Estimates, from a fitted model

For each compound: ML-estimated thermal conductivity [W/(m K)]; ML-estimated shear modulus μ [GPa]
TlO3 is 2.69 26.1
Ag2CdS4Sn is 0.97 15.1
CaMg2P2 is 6.7 43.1
Cd(YTe2)2 is 1.37 16.3
Fe1.1Al0.9O3 (R-3c) is 11.1 102
LiTe2Tl3 is 0.50 9.8
Sr2CdSO6 is 1.87 36.6
Ba2La0.001F is 12.3 8.6
LiZr3Ge3BiTe14 is 0.70 16.9
Cu0.55Ag0.08Tl0.32InTe2 is 0.92 15.6
Zr3S is 4.54 52
Cs0.94K0.06Cl is 0.71 9.1
BrLiO3 is 1.43 19.4
BiPTeSe2 is 0.75 15.0
Sr5Ta3F is 1.73 16.8
Nb2B0.87C0.13S is 23.2 115